Rough figures, taken from calculations and perturbed at random

Within approximate r2SCAN, Pd interstitial, q = 0 in Ga2O3 (C2/m) (β-phase) is found to have a diffusion barrier (along [0 1 0]) of 0.42 eV.
Within approximate r2SCAN, Al-site Be with an adjacent Al vacancy, q = -4 in wurtzite AlN (remark: The guest and the vacancy have formal charges of one sign, so they may repel, and be kept together only by the definition) is found to have a migration barrier (within the (0 0 1) plane) of 2.4 eV.